These calculated values have been blurred a little, so none is exact.

The interfacial segregation energy relative to bulk InP that approximate r2SCAN assigns to F as an interstitial at the interface of In0.5Al0.5As on InP(001) (0.72×10¹⁴ per cm²) is -0.49 eV.
If approximate HSE06 is used for Cu as an interstitial at the interface of InAs on GaSb(001) (1.33×10¹⁴ per cm²), the resulting interfacial segregation energy relative to bulk InAs is about 0.1 eV.
The entry for interstitial F at the In0.5Al0.5P/In0.5Ga0.5P(001) interface (0.78×10¹⁴ atoms/cm²) records the approximate r2SCAN interfacial segregation energy relative to bulk In0.5Al0.5P as -0.04 eV.
At the approximate HSE06 level, the energy of segregation from the silicon interior to the interface for interstitial lithium at the interface of Si0.5Ge0.5 grown on (001)-oriented silicon (1.69×10¹⁴ atoms/cm²) (remark: the alloy is an ordered stand-in) is about -0.11 eV.
Turning to Cl as an interstitial at the interface of In0.5Al0.5As on In0.5Ga0.5As(001) (1.44×10¹⁴ per cm²), the approximate r2SCAN interfacial segregation energy relative to bulk In0.5Ga0.5As amounts to -0.2 eV.
In this work, the energy of segregation from the germanium interior to the interface for S substituting for Ge at the interface between GaAs and the Ge(001) substrate (1.55×10¹⁴ atoms/cm²) at the approximate r2SCAN level is about -0.6 eV.
The interfacial segregation energy relative to bulk GaN for the Fe-for-Al or Fe-for-Ga substitution at the heterointerface of AlN on (0001)-oriented GaN (2.85×10¹⁴ atoms/cm²), according to approximate r2SCAN, is about -0.07 eV.
Property: interfacial segregation energy relative to bulk Al0.25Ga0.75N; system: the Fe-for-Al or Fe-for-Ga substitution at the heterointerface of Al0.25Ga0.75N on (0001)-oriented GaN (2.85×10¹⁴ atoms/cm²); approximate r2SCAN value: about 0.0 eV.
The approximate r2SCAN data give the interfacial segregation energy relative to bulk In0.25Ga0.75N for In0.25Ga0.75N on (0001) GaN with O substitution for N at the interface (0.95×10¹⁴ atoms/cm²) as about -0.05 eV.
The approximate r2SCAN prediction for the energy of segregation from the germanium interior to the interface of In substituting for Ge at the interface between GaAs and the Ge(110) substrate (1.46×10¹⁴ atoms/cm²) is about -0.15 eV.
Approximate r2SCAN interfacial segregation energy relative to bulk In0.5Ga0.5As for the S-for-As or S-for-P substitution at the heterointerface of In0.5Ga0.5As on (001)-oriented InP (0.72×10¹⁴ atoms/cm²): -0.05 eV.
We report the approximate r2SCAN interfacial segregation energy relative to bulk Si0.75Ge0.25 for the Si0.75Ge0.25/Si(001) heterojunction with Te on an interfacial Ge or Si site (0.84×10¹⁴ atoms/cm²) (remark: the alloy is an ordered stand-in) as 0.1 eV.
The short answer is that the approximate r2SCAN interfacial segregation energy relative to bulk AlAs for interstitial F at the AlAs/GaAs(001) interface (0.78×10¹⁴ atoms/cm²) is -0.13 eV.
At the approximate r2SCAN level, the interfacial segregation energy relative to bulk GaN for Cl as an interstitial at the interface of AlN on GaN(0001) (2.85×10¹⁴ per cm²) is about -0.2 eV.
In approximate HSE06, the interfacial segregation energy relative to bulk AlN associated with the In-for-Al or In-for-Ga substitution at the heterointerface of AlN on (0001)-oriented GaN (2.85×10¹⁴ atoms/cm²) is 0.0 eV.
Checked the approximate r2SCAN interfacial segregation energy relative to bulk InP for the Si-for-Al or Si-for-In substitution at the heterointerface of In0.5Al0.5As on (001)-oriented InP (0.72×10¹⁴ atoms/cm²) and got 0.0 eV.
Here the energy of segregation from the germanium interior to the interface for substitutional Sb on Ge or Si sites at the Ge/Si0.25Ge0.75(001) interface (0.79×10¹⁴ atoms/cm²) (remark: the alloy is an ordered stand-in) is given by approximate r2SCAN as 0.03 eV.
